the AlAsP (P fraction 0.25)/Al0.4375Ga0.5625As0.625P0.375 heterojunction, (001) orientation, at the in-plane lattice constant of AlAs0.4375P0.5625 was studied in ML-HSE06 + SOC (remark: this method failed a lab check), where its conduction band offset (Al0.4375Ga0.5625As0.625P0.375 relative to AlAs0.75P0.25) equals 0.30 eV.
Within ML-HSE06 + SOC, the InGaAs (In fraction 0.6875)/In0.4375Al0.5625As0.875Sb0.125 heterojunction, (001) orientation, at the in-plane lattice constant of InP (remark: this method failed a lab check) is found to have a conduction band offset (In0.4375Al0.5625As0.875Sb0.125 relative to In0.6875Ga0.3125As) of 0.69 eV.
the ZnSe/GaPSb (Sb fraction 0.3125) heterojunction, (001) orientation, at the in-plane lattice constant of Ge was studied in ML-HSE06 + SOC (remark: this method failed a lab check), where its conduction band offset (GaP0.6875Sb0.3125 relative to ZnSe) equals 0.23 eV.
Within ML-HSE06 + SOC, the InAlP (In fraction 0.6875)/InAlAs (In fraction 0.0625) heterojunction, (001) orientation, at the in-plane lattice constant of GaAs (remark: this method failed a lab check) is found to have a conduction band offset (In0.0625Al0.9375As relative to In0.6875Al0.3125P) of -0.12 eV.